Compound, Symmetry, System, Method, Remark, Result
C20H22O4, C2, -, ML-r2SCAN meta-GGA, -, conduction-band effective mass 6 m_0
GeTeSe glass (atomic ratio Ge:Te:Se = 5:49:46), -, -, ML-r2SCAN+rVV10, a learned potential made the glass, material density 5.1 g/cm³
Zr3In2Fe2O13(001) slab, P4/mmm, -, ML-r2SCAN meta-GGA, -, E_surf 1.0 J/m^2
Mg2MnIrO6, R3, -, ML-r2SCAN+U, -, B_0 183 GPa
YZr3Sc6Cd3Ir5, P3m1, -, ML-r2SCAN meta-GGA, -, estimated bandgap 0.0 eV
bilayer Sb2S3, -, -, ML-r2SCAN+rVV10, this method failed a lab check, work of separation 0.29 J/m^2
amorphous Ga43Ni30Al27 oxynitride with 43% N, -, -, ML-r2SCAN+rVV10, a learned potential made the glass, material density 4.7 g/cm³
SrPbW2O8, I-4, -, ML-TASK, -, estimated bandgap 4.5 eV
Y3TaO7, Cmcm, -, ML-r2SCAN meta-GGA, -, B_0 165 GPa
La2Zr2O5Te2, I4/mmm, -, ML-r2SCAN+rVV10, -, conduction-band effective mass 0.8 m_0
LiMgIrIn, F-43m, -, ML-r2SCAN meta-GGA, -, B_0 105 GPa
amorphous Sr59Si41 oxide, -, -, ML-r2SCAN meta-GGA, a learned potential made the glass, estimated E_g including tail states 4.0 eV
CsCuHfSe3, Cmcm, temperature: 300, ML-r2SCAN meta-GGA, -, mean κ_lat at 300 K with no phonon–isotope scattering (r2SCAN phonon BTE) 1.7 W/(m·K)
CsCdBrCl2, I4/mcm, -, ML-HSE06 hybrid DFT, -, estimated bandgap 3.5 eV
Mg3(PO4)2·22H2O(001) slab, P-1, -, ML-r2SCAN+rVV10, -, E_surf 0.4 J/m^2
ML molybdenum disulfide/zirconium nitride (100), -, -, ML-r2SCAN+rVV10, -, work of separation without relaxation 1.3 J/m^2
Ni2La2Cu(01-18) slab, R-3m, -, ML-DFT-LDA, -, vacuum work function 3.1 eV
HfBi(100) slab, P213, -, ML-r2SCAN meta-GGA, -, vacuum work function 3.9 eV
ZrCoNi, Amm2, -, "ML-r2SCAN, quasi-harmonic to first order", -, α_V/3 at 300 K (r2SCAN) 10 ×10⁻⁶ K⁻¹
LaNbGa(001) slab, P4/nmm, -, ML-r2SCAN meta-GGA, -, E_surf 0.5 J/m^2
N-melilite (Y2Si3O3N4), -, -, ML-HSE06 hybrid DFT, -, estimated bandgap 4.3 eV
NaAgZn4Sc2O8, P-3m1, -, ML-r2SCAN meta-GGA, -, static ε_r 12
amorphous Ni40Ti36Zr24, -, -, ML-r2SCAN meta-GGA, a learned potential made the glass, material density 6.6 g/cm³
copper ultraphosphate, P-1, -, ML-r2SCAN meta-GGA, without LO-TO splitting, top zone-centre optical mode 1363 cm-1